Estimated by a model fitted to DFT

Within ML-estimated r²SCAN+rVV10, a PtSi (100)/Cu$_2$MgSiS$_4$ (010) junction (remark: this method failed a lab check: work of separation) is found to have an interface separation energy of 1.09 J/m².
Co (0001) on V$_2$C (111) (ζ-Fe2N structure) was studied in ML-estimated r²SCAN+rVV10 (remark: this method has passed no lab check, and failed one on pairs that react), where its work of interfacial separation per unit area equals 3.9 J/m².
Within ML-estimated r²SCAN+rVV10, an YPt$_3$ (100)/FePt (001) junction is found to have an interface separation energy of 4.73 J/m².
a cubic C (110)/CaMg$_2$N$_2$ (0001) junction was studied in ML-estimated r²SCAN+rVV10, where its interface separation energy equals 1.26 J/m².
Within ML-estimated r²SCAN+rVV10, Fm-3m Ca(100) on Pnnm NiSb2(101) is found to have an interface separation energy of 1.79 J/m².
Within ML-estimated r²SCAN+rVV10, Pm-3n Nb3Te(111) on R-3m Bi2Te2Se(0001) (remark: this method failed a lab check: work of separation) is found to have an interface separation energy of 2.02 J/m².
Within ML-estimated r²SCAN+rVV10, Bi (0001) on VB (111) (CrB structure) (remark: this method has passed no lab check, and failed one on pairs that react) is found to have a work of interfacial separation per unit area of 1.23 J/m².
a LaNi$_2$ (110)/ScTaO$_4$ (110) junction was studied in ML-estimated r²SCAN+rVV10 (remark: this method failed a lab check: work of separation), where its interface separation energy equals 1.8 J/m².
Within ML-estimated r²SCAN+rVV10, Im-3m V(110) on Pnma Co2Si(001) is found to have an interface separation energy of 5.35 J/m².
a Cu (111)/CuNbO$_3$ (110) junction was studied in ML-estimated r²SCAN+rVV10 (remark: this method failed a lab check: work of separation), where its interface separation energy equals 1.1 J/m².
Pm-3m ScPt3(111) on P63/mmc Al5C3N(0001) was studied in ML-estimated r²SCAN+rVV10 (remark: this method failed a lab check: work of separation), where its interface separation energy equals 1.98 J/m².
Within ML-estimated r²SCAN+rVV10, a Mo$_3$Ge (100)/SrIn$_2$P$_2$ (0001) junction (remark: this method failed a lab check: work of separation) is found to have an interface separation energy of 2.8 J/m².
a HfB$_2$ (11$\bar{2}$0)/LaCu$_2$ (10$\bar{1}$1) junction was studied in ML-estimated r²SCAN+rVV10, where its interface separation energy equals 3.27 J/m².
P63/mmc WSe2(0001) on F-43m InP(111)A was studied in ML-estimated r²SCAN+rVV10, where its interface separation energy equals 0.34 J/m².
Within ML-estimated r²SCAN+rVV10, a CoAl (110)/CuTe (001) junction is found to have an interface separation energy of 1.38 J/m².
Within ML-estimated r²SCAN+rVV10, a HfGe$_2$ (001)/YH$_2$ (111) junction is found to have an interface separation energy of 1.85 J/m².
an YPd$_3$ (100)/Bi$_2$O$_2$Se (103) junction was studied in ML-estimated r²SCAN+rVV10 (remark: this method failed a lab check: work of separation), where its interface separation energy equals 2.15 J/m².
Within ML-estimated r²SCAN+rVV10, a PrMg (100)/PdHg (101) junction is found to have an interface separation energy of 2.39 J/m².
a Nb (100)/CaTi$_2$O$_4$ (021) junction was studied in ML-estimated r²SCAN+rVV10, where its interface separation energy equals 3.22 J/m².
Within ML-estimated r²SCAN+rVV10, a Rh (111)/BaAgP (0001) junction (remark: this method failed a lab check: work of separation) is found to have an interface separation energy of 1.09 J/m².
Within ML-estimated r²SCAN+rVV10, Sc (0001) on MoSi$_2$ (110) (molybdenum disilicide structure) (remark: this method has passed no lab check, and failed one on pairs that react) is found to have a work of interfacial separation per unit area of 3.49 J/m².
Within ML-estimated r²SCAN+rVV10, a NiSb$_2$ (010)/CsO (011) junction (remark: this method failed a lab check: work of separation) is found to have an interface separation energy of 0.44 J/m².
Within ML-estimated r²SCAN+rVV10, a HfB$_2$ (10$\bar{1}$1)/SrPd$_5$ (0001) junction is found to have an interface separation energy of 4.09 J/m².
a Pd (110)/CuSe$_2$ (001) junction was studied in ML-estimated r²SCAN+rVV10, where its interface separation energy equals 2.52 J/m².
Within ML-estimated r²SCAN+rVV10, a ZrC (100)/Hf$_2$Si (101) junction is found to have an interface separation energy of 2.94 J/m².
a monoclinic Ga$_2$O$_3$ (100)/BeSiN$_2$ (100) junction was studied in ML-estimated r²SCAN+rVV10, where its interface separation energy equals 1.8 J/m².
Within ML-estimated r²SCAN+rVV10, a V$_3$B$_2$ (100)/Co$_2$Al$_9$ (101) junction is found to have an interface separation energy of 4.22 J/m².
Within ML-estimated r²SCAN+rVV10, a GeSe (100)/CaI$_2$ (0001) junction is found to have an interface separation energy of 0.21 J/m².
a KInTe$_2$ (110)/CsS (011) junction was studied in ML-estimated r²SCAN+rVV10, where its interface separation energy equals 0.25 J/m².
Within ML-estimated r²SCAN+rVV10, Pm-3m NdZn(111) on R-3m Ca2PI(10-14) (remark: this method failed a lab check: work of separation) is found to have an interface separation energy of 1.06 J/m².
a RuB$_2$ (001)/hexagonal Co (10$\bar{1}$1) junction was studied in ML-estimated r²SCAN+rVV10, where its interface separation energy equals 3.48 J/m².
Within ML-estimated r²SCAN+rVV10, a V$_2$GaC (0001)/NbO (100) junction is found to have an interface separation energy of 4.33 J/m².